Machine-learning estimates, not calculations

α-Pt<sub>2</sub>Si(101) grown on tetragonal Ba<sub>2</sub>ZrO<sub>4</sub>(001) by ML-predicted r2SCAN+rVV10 (remark: this method failed a lab check: work of separation) => work of interfacial separation 0.9 J m-2